Values estimated by a neural network (not simulated directly):

ML-DFT-HSE06 predicts that a ScAgTe2(10-11) slab [No. 164] (from the bulk band edges) has an ionization energy of 5.15 eV.
ML-DFT-HSE06 gives a C24H26CuO4(012) slab [No. 2] (from the bulk band edges) an ionization energy of 6.08 eV.
ML-DFT-HSE06 predicts that a BeCdSe2(102) slab [No. 122] (from the bulk band edges) has an ionization energy of 6.35 eV.
ML-DFT-r2SCAN gives a Ga3BaLiN4(111) slab [No. 10] (from the bulk band edges) an ionization energy of 3.37 eV.